Approximate values: calculated results with some random noise added.

[approximate HSE06 hybrid DFT] The impurity energy in bulk Si0.5Ge0.5 relative to bulk germanium for antimony replacing germanium or silicon at the interface of Si0.5Ge0.5 grown on (001)-oriented germanium (1.55×10¹⁴ cm⁻²) (remark: the alloy is an ordered stand-in) is about -0.21 eV.
Checked the approximate HSE06 hybrid DFT dopant energy in bulk Si relative to bulk Si0.75Ge0.25 for the Si-on-Si0.75Ge0.25(001) heterojunction with Ga incorporated on an interfacial Ge or Si lattice site (1.66×10¹⁴ cm⁻²) (remark: the alloy is an ordered stand-in) and got 0.2 eV.
For a system consisting of selenium substituted for arsenic at the interface of AlAs grown on GaAs(001) (1.56×10¹⁴ cm⁻²), the approximate HSE06 hybrid DFT partitioning energy (bulk AlAs minus bulk GaAs) is 0.0 eV.
Using approximate r2SCAN meta-GGA, we find that the E(impurity in Ge) − E(impurity in Si) for the Ge/Si(110) heterostructure with an interfacial Ge or Si atom replaced by In (1.59×10¹⁴ cm⁻²) is -0.51 eV.
For Li as an interstitial at the interface of Ge on Si(111) (1.95×10¹⁴ per cm²), the E(impurity in Ge) − E(impurity in Si) at the approximate HSE06 hybrid DFT level of theory is 0.12 eV.
The approximate HSE06 hybrid DFT data give the impurity energy in bulk Si0.75Ge0.25 relative to bulk silicon for F as an interstitial at the interface of Si0.75Ge0.25 on Si(110) (1.19×10¹⁴ per cm²) (remark: the alloy is an ordered stand-in) as about -0.08 eV.
Result for tellurium substituted for nitrogen at the interface of AlN grown on GaN(0001) (2.85×10¹⁴ cm⁻²), approximate HSE06 hybrid DFT level, partitioning energy (bulk AlN minus bulk GaN): 1.20 eV.
In the case of N in place of As or P at the interface of In0.5Ga0.5P on GaAs(001) (1.56×10¹⁴ per cm²), the partitioning energy (bulk In0.5Ga0.5P minus bulk GaAs) from approximate HSE06 hybrid DFT is about -0.22 eV.
For the Ge/Si(001) heterostructure with an interfacial Ge or Si atom replaced by Ga (1.69×10¹⁴ cm⁻²), approximate r2SCAN meta-GGA gives the E(impurity in Ge) − E(impurity in Si) as -0.56 eV.
Within approximate r2SCAN meta-GGA, the partitioning energy (bulk In0.25Ga0.75As minus bulk GaAs) for the Cd-on-Ga or Cd-on-In substitutional defect at the interface of In0.25Ga0.75As on (001) GaAs (1.56×10¹⁴ cm⁻²) comes to about -0.4 eV.
Density functional theory with approximate HSE06 hybrid DFT puts the partitioning energy (bulk Al0.25Ga0.75N minus bulk GaN) for the Mg-on-Al or Mg-on-Ga substitutional defect at the interface of Al0.25Ga0.75N on (0001) GaN (2.85×10¹⁴ cm⁻²) at about 0.01 eV.
Our approximate HSE06 hybrid DFT estimate of the impurity energy in bulk Si0.5Ge0.5 relative to bulk silicon for an interfacial B_Ge or B_Si defect in the Si0.5Ge0.5/Si(111) heterostructure (1.95×10¹⁴ cm⁻²) (remark: the alloy is an ordered stand-in) is about -0.2 eV.
This section concerns O in place of As or P at the interface of In0.5Ga0.5As on InP(001) (1.43×10¹⁴ per cm²), whose partitioning energy (bulk In0.5Ga0.5As minus bulk InP) in approximate HSE06 hybrid DFT is about 0.28 eV.
Based on approximate HSE06 hybrid DFT, the E(impurity in Ge) − E(impurity in Si) for the Ge/Si(001) heterostructure with an interfacial Ge or Si atom replaced by Mg (1.69×10¹⁴ cm⁻²) is estimated at about -1.16 eV.
We report the approximate HSE06 hybrid DFT impurity energy in bulk Si0.5Ge0.5 relative to bulk silicon for an interfacial Mg_Ge or Mg_Si defect in the Si0.5Ge0.5/Si(111) heterostructure (1.95×10¹⁴ cm⁻²) (remark: the alloy is an ordered stand-in) as about -0.66 eV.
Note that the approximate HSE06 hybrid DFT partitioning energy (bulk In0.5Ga0.5As minus bulk InP) for O in place of As or P at the interface of In0.5Ga0.5As on InP(001) (1.43×10¹⁴ per cm²) is 0.16 eV.
If approximate r2SCAN meta-GGA is used for phosphorus replacing germanium or silicon at the interface of Si0.5Ge0.5 grown on (001)-oriented germanium (1.55×10¹⁴ cm⁻²) (remark: the alloy is an ordered stand-in), the resulting impurity energy in bulk Si0.5Ge0.5 relative to bulk germanium is about -0.3 eV.
In approximate r2SCAN meta-GGA, the partitioning energy (bulk Al0.5Ga0.5As minus bulk GaAs) associated with the Si-on-Al or Si-on-Ga substitutional defect at the interface of Al0.5Ga0.5As on (001) GaAs (1.56×10¹⁴ cm⁻²) is about -0.02 eV.
